Surrogate-model predictions

ML-r2SCAN run on WSe2, diffusing S interstitials in charge state -2, bulk 2H finished: rate-limiting migration barrier = 1.27 eV
ML-r2SCAN run on Sc2O3 in Ia-3, Se hopping via vacancies, bixbyite, on O's site, paired with a vacancy of O, charge 0 finished: activation energy for migration = 3.03 eV
ML-predicted HSE06 run on InGaAs2 in P-4m2, migration of interstitial Ti, ordered zinc-blende, charge +1 finished: migration barrier = 1 eV
ML-estimated r2SCAN run on rock-salt TaC, vacancy-mediated Cl_C (V_C partner) finished: energy barrier for diffusion (excluding formation) = 3.29 eV
surrogate r2SCAN run on HfO2, Pd on interstitial sites, q = 0, polar orthorhombic finished: energy barrier for diffusion (excluding formation) = 1.12 eV
ML-HSE06 run on Ge, diffusing C interstitials carrying total charge -2, diamond-cubic finished: activation energy for migration = 0.67 eV
surrogate HSE06 run on TiO2, Mn interstitial [+1], rutile finished: energy barrier for diffusion (excluding formation) = 1.16 eV
ML-predicted HSE06 run on In2O3, interstitially diffusing Ta carrying total charge +3, bixbyite finished: diffusion barrier = 1.81 eV
ML-predicted HSE06 run on zinc-blende BAs, Ca_B + V_B complex [-2] finished: migration barrier = 3.7 eV
ML-estimated HSE06 run on MgO in Fm-3m, substitutional Ag on the Mg sublattice diffusing with a Mg vacancy carrying total charge -2, rock-salt finished: long-range migration barrier = 2.08 eV
ML-predicted r2SCAN run on Si3N4 in P63/m, Zn migration by the interstitial mechanism, β-phase, charge +1 finished: migration barrier = 0.11 eV
ML-r2SCAN run on zinc-blende GaAs, Cl_As–V_As pair with charge +1 finished: long-range migration barrier = 2.48 eV
ML-predicted r2SCAN run on rock-salt TiN, Na_Ti + V_Ti complex finished: rate-limiting migration barrier = 3.52 eV
ML-estimated r2SCAN run on orthorhombic NiSi, vacancy-assisted Fe on Si sites (with V_Si) finished: migration energy = 1.66 eV
surrogate r2SCAN run on BeO in P63mc, Cu(i) in the -1 charge state, wurtzite finished: activation energy for migration = 0.75 eV
ML-estimated HSE06 run on Cu2O in Pn-3m, interstitial W diffusion, cuprite, charge +4 finished: energy barrier for diffusion (excluding formation) = 1.26 eV
ML-estimated r2SCAN run on GeO2 in P42/mnm, Co on interstitial sites [+1], rutile finished: migration enthalpy = 0.48 eV
surrogate r2SCAN run on rhombohedral YOF, interstitial P atoms carrying total charge +1 finished: diffusion barrier = 1.24 eV
ML-predicted HSE06 run on Al2O3 in R-3c, Se on interstitial sites carrying total charge +2, corundum finished: kinetic barrier to long-range diffusion = 2.45 eV
ML-r2SCAN run on Ag, diffusing He interstitials, fcc finished: migration barrier = 0.11 eV
ML-estimated HSE06 run on MoS2 in P63/mmc, diffusing Al interstitials in charge state +3, bulk 2H finished: energy barrier for diffusion (excluding formation) = 1.22 eV
surrogate r2SCAN run on ZnTe, mobile interstitial Se, q = 0, zinc-blende finished: long-range migration barrier = 0.58 eV
ML-r2SCAN run on HfZrO4 in Pc, Si interstitial, q = -2, ordered ferroelectric finished: migration barrier = 0.98 eV
ML-estimated HSE06 run on 3C-SiC, F substituting C and migrating via a C vacancy carrying total charge -1 finished: long-range migration barrier = 4.07 eV
estimated r2SCAN run on ZrO2, Fe atom at an interstitial site [+1], monoclinic finished: kinetic barrier to long-range diffusion = 2.73 eV
ML-estimated r2SCAN run on fluorite CaF2, Sn_Ca bound to a nearest-neighbour Ca vacancy [-2] finished: activation energy for migration = 2.12 eV
ML-predicted r2SCAN run on GaP, Si on interstitial sites in the +2 charge state, zinc-blende finished: diffusion barrier = 1.17 eV
ML-r2SCAN run on hcp Ru, Cu_Ru–V_Ru complex finished: migration barrier = 2.06 eV
ML-predicted r2SCAN run on AlAs in F-43m, selenium hopping via vacancies, zinc-blende, on As's site, paired with a vacancy of As, charge -2 finished: migration enthalpy = 2.89 eV
surrogate HSE06 run on Si in Fd-3m, W in interstitial configuration, q = 0, diamond-cubic finished: migration barrier = 2.09 eV
ML-predicted HSE06 run on β-Ga2O3, diffusion of interstitial vanadium, q=+1 finished: migration barrier = 0.83 eV
ML-predicted r2SCAN run on GaSb in F-43m, Hf migration by the interstitial mechanism, zinc-blende, charge +1 finished: rate-limiting migration barrier = 1.73 eV